Crystal, Theory, Remark, Separation work [J m⁻²]
BeAl2O4 (100)–In (101) interface, ML-r2SCAN+rVV10, this method failed a lab check, 1.2
YSi (010)–Rh (111) interface, ML-r2SCAN+rVV10, this method failed a lab check, 3.7